ML estimates.

According to ML-r2SCAN, NbNi6Al (space group No. 123) has a bulk modulus K of 218 GPa.
At the ML-r2SCAN level, Sc2Pt9Al (space group No. 123) shows a bulk modulus K of 227 GPa.
According to ML-r2SCAN, Y2MnIn8 (space group P4/mmm) has a bulk modulus K of 59 GPa.
At the ML-r2SCAN+U level, Ba5Y8Mn4O21 (space group I4/m) shows a bulk modulus K of 125 GPa.
According to ML-r2SCAN+rVV10, BeCd6Ga3Sb3Te7 (space group No. 150) has a bulk modulus K of 44 GPa.
According to ML-r2SCAN, Sc3Pt2Zn9 (space group No. 71) has a bulk modulus K of 108 GPa.
According to ML-r2SCAN, ordered Cd2In0.5Al0.5AsSe2 (space group No. 5) has a bulk modulus K of 53 GPa.
According to ML-r2SCAN, PbNb2O7 (space group P1) has a bulk modulus K of 113 GPa.
According to ML-r2SCAN, Rb2Pb2Si2O7 (space group No. 164) has a bulk modulus K of 45 GPa.
According to ML-r2SCAN, Sr3Rh3Zn (space group Cmcm) has a bulk modulus K of 64 GPa.
According to ML-r2SCAN, Hf4Nb2Ni7 (space group No. 40) has a bulk modulus K of 179 GPa.
At the ML-r2SCAN+rVV10 level, Mn2NbSe6 (space group No. 12) shows a bulk modulus K of 34 GPa.